These calculated values have been blurred a little, so none is exact

Crystal, Symmetry, System, Functional, Remark, Result
α-Al2O3, -, C substituting for Al directly beside one Si atom in place of a host Al atom, approximate HSE06, -, charge transition level (+3/+2) below the conduction band minimum 7.83 eV
cubic Y2O3, Ia-3, nearest-neighbour configuration of substitutional Al on the Y site and Ge substituting for Y, approximate HSE06, -, transition level below conduction band (+2/+1) 5.06 eV
baddeleyite-type HfO2, -, substitutional F on the O site and Al at a site normally held by Hf on neighbouring sites, approximate HSE06, the host may rearrange around Al_Hf–F_O(+2), transition level below conduction band (+2/+1) 5.65 eV